Surrogate-model predictions for possibly hypothetical materials (not simulated directly)

We ran ML-r2SCAN meta-GGA on Cu2AgO2F (R-3m, no. 166) and found that its average electron effective mass is 2.3 mₑ. We ran ML-r2SCAN meta-GGA on TlBa2AmCu2O7 (P2_1/c, no. 14) and found that its average electron effective mass is 2.1 mₑ.